These calculated values have been blurred a little, so none is exact

## monoclinic HfO2, In on Hf's site next to Nb on Hf's site
approximate HSE06 results
binding energy (positive if they attract) (In_Hf(-1) + Nb_Hf(-1) → In_Hf–Nb_Hf(-2)): 0.16 eV